{"compound": "Zr9Ti3Fe8Co4O4", "space_group": "Pmmm", "method": "ML-r2SCAN", "compression modulus [GPa]": 158}
{"compound": "Rb2CdO2(001) surface", "space_group": "Pbcn", "system": "from the bulk band edges", "method": "ML-r2SCAN", "IP [eV]": 2.9}
{"compound": "Ni3Be4Mg2", "space_group": "R3m", "method": "ML-r2SCAN", "unscreened plasma frequency ωp from the r²SCAN functional [eV]": 4.7}
{"compound": "Mn2CrTe3", "space_group": "Ibam", "method": "ML-r2SCANh", "total (electronic + ionic) dielectric constant": 10}
{"compound": "Si0.34375Ge0.65625/Al0.8125Ga0.1875As on GaAs(110)", "method": "ML-HSE06+SOC", "remark": "this method failed a lab check", "conduction-band edge of Al0.8125Ga0.1875As above that of Si0.34375Ge0.65625 [eV]": 0.2}
{"compound": "tetragonal TbPO4(110)/hexagonal Na3Sb(0001)", "method": "ML-r2SCAN+rVV10 with HSE06 band edges", "remark": "4f levels left out", "valence-band edge of TbPO4 above that of Na3Sb [eV]": -5.3}
{"compound": "Na2Ge3P3", "space_group": "C2/m", "method": "ML-HSE06", "ε∞": 8}
{"compound": "Rb5PtBi2", "space_group": "P6_3/mmc", "method": "ML-r2SCAN+rVV10", "estimated electronic band gap [eV]": 0.0}
{"compound": "CuMnGa", "space_group": "Pnma", "method": "ML-r2SCAN", "plasma energy [eV]": 4.1}
{"compound": "amorphous (SnO2)0.44(SiO2)0.33(WO3)0.23", "method": "ML-r2SCAN", "remark": "a learned potential made the glass", "static dielectric constant ε0": 9}
{"compound": "La2ScSe3", "space_group": "P-3m1", "method": "ML-r2SCAN+rVV10", "compression modulus [GPa]": 81}
{"compound": "Sr2VO3(PO4)", "space_group": "P21", "method": "ML-HSE06", "estimated electronic band gap [eV]": 5.2}
{"compound": "TaOSe", "space_group": "P2_1/c", "method": "ML-HSE06", "estimated electronic band gap [eV]": 0.6}
{"compound": "NbZn2Fe2Pd2", "space_group": "I4mm", "method": "ML-r2SCAN", "estimated electronic band gap [eV]": 0.0}
{"compound": "Sm4Al4O11", "space_group": "Pm", "system": "(010) surface, from the bulk band edges", "method": "ML-r2SCAN", "remark": "4f levels left out", "IP [eV]": 3.2}
{"compound": "TiNi on AlGaAs2(001)", "method": "ML-r2SCAN", "interface energy [J m-2]": 0.3}
{"compound": "monoclinic MoO2(010) contact on cubic PbS(100)", "method": "ML-r2SCAN+rVV10 with HSE06 band edges", "remark": "this method failed a lab check", "Ec − EF at the interface [eV]": 0.5}
{"compound": "amorphous Ga0.8Ti0.2O1.6 on 4H-SiC", "method": "ML-r2SCAN with hybrid band edges", "remark": "a learned potential made the glass; this method failed a lab check", "electron barrier height [eV]": -0.3}
{"compound": "ZnS0.0625Se0.8125Te0.125/Ge on Si0.375Ge0.625(001)", "method": "ML-HSE06+SOC", "remark": "this method failed a lab check", "conduction-band edge of Ge above that of ZnS0.0625Se0.8125Te0.125 [eV]": 0.0}
{"compound": "Co79Ni16Mo5 glass", "method": "ML-r2SCAN", "remark": "a learned potential made the glass", "mass density ρm [g/cm3]": 9.0}
{"compound": "Fm-3m Na2O(111) on P42/nmc ZrO2(100)", "method": "ML-r2SCAN+rVV10 with HSE06 band edges", "valence-band edge of Na2O above that of ZrO2 [eV]": 0.5}
{"compound": "amorphous Si42Al33Zr25 oxide", "method": "ML-r2SCAN+rVV10", "remark": "a learned potential made the glass", "Young's modulus of elasticity [GPa]": 96}
{"compound": "F-terminated diamond(001)–ScAl3 interface", "method": "ML-r2SCAN with HSE06 band edges", "remark": "this method failed a lab check", "Ec − EF at the interface [eV]": 0.7}
{"compound": "Sr8La15WO32(20-25) surface", "space_group": "R-3m", "method": "ML-r2SCAN", "IP [eV]": 2.2}
{"compound": "Be3MnSe4(102) surface", "space_group": "I-42m", "method": "ML-r2SCAN+rVV10", "surface energy per unit area [J m-2]": 0.6}
{"compound": "CsH3P2O6", "space_group": "P-1", "system": "(01-1) surface", "method": "an ML model of the study of adsorption in HSE06 (starting from r2SCAN's structures)", "E_ads of H2O (HSE06) [eV]": -0.6}
{"compound": "Ti6CN5", "space_group": "C2/m", "method": "ML-LDA", "compression modulus [GPa]": 310}
{"compound": "amorphous As78Al22 oxide", "method": "an ML model of a learned potential", "ρ_mass [g/cm3]": 3.3}
{"compound": "Sr2Sc2(Al2O5)(AlO3)2", "space_group": "P-1", "system": "neutral vacant Sr site (Va_Sr), Sr-rich", "method": "ML-r2SCAN", "energy of formation [eV]": 10.0}
{"compound": "Ca5As3", "space_group": "P63/mcm", "system": "(10-11) surface", "method": "ML-r2SCAN+rVV10", "surface energy per unit area [J m-2]": 0.9}
{"compound": "YPaNi3Mo2O10", "space_group": "P-3m1", "method": "ML-r2SCAN+U and HSE06", "total (electronic + ionic) dielectric constant": 19}
{"compound": "Tb6ThS8", "space_group": "Cmcm", "method": "ML-r2SCAN", "remark": "4f levels left out", "estimated electronic band gap [eV]": 0.0}